# Predictions of a model fitted to DFT (not calculations)

Calculations on Pt₅GeB₂ (I4/mcm, no. 140) with ML-DFT (r2SCAN) yield a Drude plasma energy (maximum over directions) of 4.09 eV.
With ML-DFT (r2SCAN), we obtain for ordered YGa₀.₅Al₁.₅ (P3m1, no. 156) a Drude plasma energy (maximum over directions) of 4.47 eV.